Surrogate-model predictions

Within ML-r²SCAN+rVV10, P6_3/mmc V2AlC(0001) deposited on Fd-3m Bi2Ir2O7(111) is found to have a work of separation of 4.7 J/m².
Within ML-r²SCAN+rVV10, P63/mmc AuSn(0001) on Pm-3m AuZn(111) is found to have a work of separation of 2.3 J/m².
Fd-3m LaRh2(110) deposited on I4/mcm Pt3Ge(112) was studied in ML-r²SCAN+rVV10, where its work of separation equals 4.2 J/m².
Within ML-r²SCAN+rVV10, Immm Na2PtO2(010) deposited on P-3m1 Tm2O2S(0001) is found to have a work of separation of 1.1 J/m².
R-3m RbNdS2(10-14) deposited on P6_222 CrSi2(10-10) was studied in ML-r²SCAN+rVV10, where its work of separation equals 1.4 J/m².
Within ML-r²SCAN+rVV10, P4_2/mnm GeO2(100) deposited on Fm-3m BaO(100) is found to have a work of separation of 0.5 J/m².
Fm-3m Pd(111) on P63/mmc Co(0001) was studied in ML-r²SCAN+rVV10, where its work of separation equals 3.8 J/m².
Fd-3m Ge(111) deposited on P-3m1 SrMg2As2(10-11) was studied in ML-r²SCAN+rVV10, where its work of separation equals 0.9 J/m².